Estimates, from a fitted model

# ML-estimated band gap [eV]; ML-estimated static relative permittivity; ML-estimated thermal conductivity [W/mK]
Na2PdBr4 is 1.77 6.2 1.03
Al4SiO4 is 3.59 8.4 7.2
monoclinic HfSeS (C2/m) is 1.46 27.2 5.6
BaNbNSe2 is 0.95 32.2 1.18
Ga0.97In0.03N is 3.14 9.9 59
AlAgSi0.5Se1.5O6 is 4.36 9.3 1.35
Li2HBr3O9 is 5.37 6.6 1.15
orthorhombic F4InNa (Pnna) is 7.22 7.5 2.81
monoclinic Ba6Si7S20 (C2/c) is 4.07 9.2 1.22
La4InBiS9 is 1.81 26.7 0.70
CsTi0.28W1.72O6 is 3.31 24.9 1.44
Ba0.25Sr4.75Bi3 is 0.41 19.9 0.79
HgZr0.06P0.94Se3 is 1.81 18.1 0.74
La2HgS4 is 2.26 18.3 1.05
Ba0.1Ca0.9P4O11 is 7.60 6.0 2.03
BiOBr0.63I0.37 is 1.91 40.5 0.87
Li1.78Ag0.22ZnSnS4 is 2.57 8.2 2.47
BaPbSiS4 is 2.74 22.3 0.74
KYZnSe3 is 2.54 11.5 1.41
Na1.2Li2.8CoTlO5 is 1.85 11.3 2.02
orthorhombic Ba3Bi6Se10I (Pnma) is 0.69 52 0.419
ZrSe1.95O0.05 is 1.13 39.2 5.3
SrNdBaOsO6 is 1.34 21.3 1.76
Na6Si2Pt9S16 is 1.73 10.8 2.03